Estimates, from a fitted model

ML-estimated fundamental gap [electron volts]
Cu2K4Te7 is 0.78
Bi2La4NiS10 is 1.1
MoRe0.01Se1.99 is 1.4
Hg2TeF4 is 3.4
Nb0.25O9P2.75Pr is 4.1
Ce0.2CrTe3Y0.8 is 0.11
SrMg2As2 is 1.7
IrSe1.9O0.1 is 0.8
P2_1 KEuSiO4 is 3.2
ReMo2O9 is 2.3
Y0.9Ho0.1VO3 is 1.6
C222 Sr0.25Ca0.75La2Ti3O10 is 3.4
Ga1.18Bi0.82Se3 is 1.4
PTe3 is 1.0
Al0.85Ga0.15As0.38Sb0.62 is 1.5
LiCuAsS4 is 1.5